Neural-network predictions (not simulated directly):

Q: What does ML-r²SCAN+rVV10 give for bilayer Hf2AsSe2 (remark: this method failed a lab check)?
A: The W_sep is 0.34 J m⁻².

Task: estimate the ML-r²SCAN result for the cubic Ba4P6N12S (100) surface (space group I-43m).
Answer: surface energy σ 1.5 J m⁻²

Q: What does ML-r²SCAN give for amorphous As27Te44Se18S11 (at.%) (remark: a learned potential made the glass)?
A: The static dielectric constant is 21.

Task: estimate the ML-PBEsol + SOC result for tetragonal MgAg2Si2 (space group I4/mmm).
Answer: bulk resistivity at room temperature 12 μΩ·cm

Task: estimate the ML-r²SCAN result for triclinic SrMg5ZnSO4 (space group P-1) (remark: without LO-TO splitting).
Answer: maximum zone-center phonon frequency (no LO-TO splitting) 613 cm⁻¹

Q: What does ML-r²SCAN give for the trigonal CaSiSO6 (2-1-12) surface (space group P312)?
A: The ionisation energy is 7.1 eV.

Task: estimate the ML-r²SCAN result for the hexagonal MgBIn (10-11) surface (space group P-62m).
Answer: surface energy σ 0.7 J m⁻²

Task: estimate the ML-r²SCAN+U+rVV10 result for rhombohedral CrGeWO6 (space group R3).
Answer: hole effective mass 3 m_e

Q: What does ML-r²SCAN+D3 give for amorphous Ga16Se84 (at.%) (remark: a learned potential made the glass)?
A: The ΔE_form is -0.1 eV atom⁻¹.

Task: estimate the ML-r²SCAN+rVV10 result for the tetragonal Rb3Cd2Cl7 (111) surface (space group I4/mmm).
Answer: surface energy σ 0.3 J m⁻²

Task: estimate the ML-r²SCAN result for monoclinic SrMg9Pd3 (space group C2/m).
Answer: intraband plasma frequency 4.7 eV

Task: estimate the ML-r²SCANh result for PbMgCdO4 (space group Imma).
Answer: high-frequency dielectric constant ε_∞ 4.2

Task: estimate the ML-r²SCAN result for amorphous Zr60Bi22Al18 oxynitride with 55% N (remark: a learned potential made the glass).
Answer: static dielectric constant 27

Task: estimate the ML-r²SCAN result for Fe57W24Co19 glass (at.%) (remark: a learned potential made the glass).
Answer: material density 11.5 g/cc

Q: What does ML-r²SCAN+rVV10 give for rhombohedral Sb2Te3(0001) on orthorhombic CaCl2(010) (remark: this method failed a lab check)?
A: The ideal work of separation is 0.2 J m⁻².

Task: estimate the ML-r²SCAN result for amorphous (Al2O3)0.464(SiO2)0.4(Y2O3)0.136 (remark: a learned potential made the glass).
Answer: ΔE_form -3.2 eV atom⁻¹